# Learned estimates of DFT results for real and hypothetical materials (not simulated directly)

Within ML-r2SCAN, a-ZrO2 with a largely disordered BaMo overlayer, with 2 interfacial O atoms per nm² (remark: a learned potential made the glass) is found to have a work of adhesion Wad for rigid separation of 3.13 J/m^2.
Interstitial Cd diffusion in CdB2GeAs4 [I-42m] (ion charge: 2, path: the easiest) was studied in ML-HSE06 on a learned potential's paths, where its migration energy ΔEm equals 0.38 eV.